Task: estimate the ML-r²SCAN+rVV10 result for YTlP2S7 (P2_1/c, monoclinic).
Answer: CBM effective mass 2.38 m_e

Q: What does ML-r²SCAN+rVV10 give for BaAg2Ge3As2Se9 (I222)?
A: The CBM effective mass is 0.65 m_e.

Task: estimate the ML-r2SCAN result for Na3Ta3Al2S21 (sodium tantalum aluminum sulfide) (R-3c, rhombohedral).
Answer: CBM effective mass 3.4 m_e

Q: What does ML-r²SCAN+rVV10 give for Sr3GeO4(O2) (Cmc21)?
A: The CBM effective mass is 0.84 m_e.

Q: What does ML-r²SCAN+rVV10 give for Au2BaSiSe4 (I222, orthorhombic)?
A: The CBM effective mass is 0.35 m_e.

Task: estimate the ML-r2SCAN result for Ba3As14 (barium arsenide) (P2_1/c, monoclinic).
Answer: CBM effective mass 0.89 m_e

Task: estimate the ML-r2SCAN result for Na2Cr2O7 (sodium chromium oxide) (P-1, triclinic).
Answer: CBM effective mass 15.2 m_e

Task: estimate the ML-r2SCAN result for SrWO4 (I41/a).
Answer: CBM effective mass 2.9 m_e

Task: estimate the ML-HSE06 with spin-orbit coupling where it matters, over all directions result for ZnCuInGeTe4 (I-4, tetragonal).
Answer: CBM effective mass 0.32 m_e

Task: estimate the ML-HSE06 with spin-orbit coupling where it matters, over all directions result for Ba8Sb2Se3O10 (P2_1, monoclinic) (carriers: electrons).
Answer: CBM effective mass 0.51 m_e

Task: estimate the ML-r²SCAN+rVV10 result for MgCdIn4S8 (magnesium cadmium indium sulfide) (R3m, rhombohedral).
Answer: CBM effective mass 0.156 m_e

Q: What does ML-r2SCAN give for moëloite (Pb6Sb6S17)?
A: The CBM effective mass is 0.56 m_e.

Task: estimate the ML-r²SCAN+rVV10 result for Hf5P2Se8S6 (R3c, rhombohedral).
Answer: CBM effective mass 1.10 m_e

Task: estimate the ML-r²SCAN+rVV10 result for Sr2SF2 (I4/mmm, tetragonal).
Answer: CBM effective mass 0.67 m_e

Task: estimate the ML-r²SCAN+U+rVV10 result for MoI3 (P63/mcm).
Answer: CBM effective mass 1.61 m_e

Q: What does ML-r2SCAN give for K6Sn2O7 (P21/c)?
A: The CBM effective mass is 0.47 m_e.